Surrogate-model predictions

ML-predicted HSE06 predicts that a F atom occupying a C site paired with a Ni atom at an interstitial site in 4H-SiC [P63mc] has a neutral binding energy of 1.81 eV.
ML-estimated HSE06 gives the N_O-V_O complex in monoclinic HfO2 an energy lowering upon pairing, N_O(-1) + v_O(+2) → N_O–v_O(+1) of 0.85 eV.
surrogate HSE06 predicts that diffusing Co interstitials in the +3 charge state in Al2O3 [C2/m] (θ-phase) has a migration barrier of 1.37 eV.
ML-HSE06 gives a complex of one Fe atom in an interstitial position and the Mg_Zr substitutional defect at nearest-neighbour separation in baddeleyite (ZrO2) (remark: shallow levels aren't counted) a transition level above valence band (0/-1) of 2.89 eV.
ML-HSE06 predicts that As on N's site next to P on N's site in wurtzite AlN has an energy released by the reaction As_N(+1) + P_N(0) → As_N–P_N(+1) of 0.55 eV.
ML-predicted HSE06 gives C on N's site next to N on Ga's site in wurtzite GaN [P63mc] (remark: shallow levels aren't counted) a ε(0/-1) referenced to the valence band edge of 2.44 eV.